Rough figures, taken from calculations and perturbed at random

We ran approximate hybrid DFT (HSE06) on a Sn dopant on a Hf site complexed with a Nb dopant on a Hf site in m-hafnium oxide and found that its binding energy (positive if they attract) (Nb_Hf(+1) + Sn_Hf(0) → Nb_Hf–Sn_Hf(+1)) is 0.21 eV.